According to ML-r2SCAN+rVV10 shifted to the HSE06 gap, RbDyS2 (space group No. 88) has a Abbe number of 17.
According to ML-r2SCAN+rVV10 shifted to the HSE06 gap, C21H19Ge (space group No. 1) has a Abbe number of 19.
According to ML-r2SCAN shifted to the HSE06 gap, Sr4Nb2TeO12 (space group No. 160) has a Abbe number of 32.
According to ML-r2SCAN+rVV10 shifted to the HSE06 gap, C11H20NaBrN2 (space group No. 15) has a Abbe number of 40.
At the ML-r2SCAN shifted to the HSE06 gap level, ZnBO(AsO4) (space group C2/c) shows a Abbe number of 55.
According to ML-r2SCAN+U shifted to the HSE06 gap, CsNa2Co3P6O21 (space group P1) has a Abbe number of 9.
According to ML-r2SCAN shifted to the HSE06 gap, AcYH6C6O12 (space group R3m) has a Abbe number of 57.
According to ML-r2SCAN+rVV10 shifted to the HSE06 gap, Cs6Ba4Ca4I9Cl13 (space group No. 8) has a Abbe number of 32.
According to ML-r2SCAN shifted to the HSE06 gap, Rb2Ba3GaTa3O13 (space group No. 63) has a Abbe number of 36.
According to ML-r2SCAN shifted to the HSE06 gap, Zr2ZnCdP4O16 (space group No. 12) has a Abbe number of 50.
According to ML-r2SCAN shifted to the HSE06 gap, CaZnOSe (space group R3m) has a Abbe number of 15.
At the ML-r2SCAN+rVV10 shifted to the HSE06 gap level, Rb2LiAsBr6 (space group No. 148) shows a Abbe number of 11.
At the ML-r2SCAN shifted to the HSE06 gap + spin-orbit coupling level, Ag16InB15O32 (space group No. 1) shows a Abbe number of 24.
According to ML-r2SCAN+rVV10 shifted to the HSE06 gap, C2H7ThO8S (space group No. 2) has a Abbe number of 68.
At the ML-r2SCAN+rVV10 shifted to the HSE06 gap level, SrAl2Te2Se2 (space group No. 66) shows a Abbe number of 13.
According to ML-r2SCAN shifted to the HSE06 gap, Fr3H2TcO6 (space group No. 12) has a Abbe number of 12.